silver tin phosphide (Ag4SnP10) [R3m]
functional: ML-DFT (r2SCAN)
predicted bandgap energy: 0.0 eV

Pt7ZnSi2 [I4/mmm]
functional: ML-DFT (r2SCAN)
predicted bandgap energy: 0.0 eV

Mg-Zn-Co-Ni compound MgZn2Co3Ni12 [I4mm]
functional: ML-DFT (PBEsol)
predicted bandgap energy: 0.0 eV

calcium platinum hydride (Ca2PtH4) [Pmmn]
functional: ML-DFT (r2SCAN)
predicted bandgap energy: 1.3 eV

La-Mg-Sc-Zn compound LaMg8Sc7Zn8 [P4/mmm]
functional: ML-DFT (r2SCAN)
predicted bandgap energy: 0.0 eV

barium bismuth nickel oxide (Ba4Bi3NiO12) [Im-3m]
functional: ML-r²SCAN+U
predicted bandgap energy: 0.0 eV

Mn2AlFe2Te7 [P21/m]
functional: ML-r²SCAN+rVV10
predicted bandgap energy: 0.0 eV

Sr2LaScS5 [C2/m]
functional: ML-DFT (r2SCAN)
predicted bandgap energy: 1.9 eV

YTi4Ga3Cu15Ni3 [P1]
functional: ML-DFT (r2SCAN)
predicted bandgap energy: 0.0 eV

titanium germanide (TiGe3) [Cmcm]
functional: ML-DFT (r2SCAN)
predicted bandgap energy: 0.0 eV

copper cobalt silicide (CuCo2Si8) [Cmmm]
functional: ML-DFT (r2SCAN)
predicted bandgap energy: 0.0 eV

Sr-Pd-Al compound SrPd4Al6 [P-6m2]
functional: ML-DFT (r2SCAN)
predicted bandgap energy: 0.0 eV